Surrogate-model predictions

* zinc-blende ZnSe, Be(i)(0): estimated r2SCAN hopping barrier for long-range diffusion 0.79 eV
* TiN (Fm-3m), Ti-site Y with an adjacent Ti vacancy, rock-salt: ML-r2SCAN diffusion barrier 4.08 eV
* GeO2 (P42/mnm), Ar_i [+2], rutile: surrogate HSE06 diffusion barrier 0.98 eV
* HfO2, interstitial N atom in charge state +3, polar orthorhombic: surrogate r2SCAN diffusion barrier 1.08 eV
* SnO (P4/nmm), diffusing Pd interstitials in the 0 charge state, tetragonal: ML-estimated HSE06 kinetic barrier to long-range diffusion 0.7 eV
* NiSi2 (Fm-3m), In migration by the vacancy mechanism, fluorite-type, on Si's site, paired with a vacancy of Si: ML-r2SCAN long-range migration barrier 2 eV
* TiO2 (P42/mnm), Re_Ti + V_Ti complex in the -3 charge state, rutile: surrogate r2SCAN migration barrier 2.51 eV
* Al2O3, Ba on interstitial sites with charge +2, θ-phase: surrogate r2SCAN migration energy 1.29 eV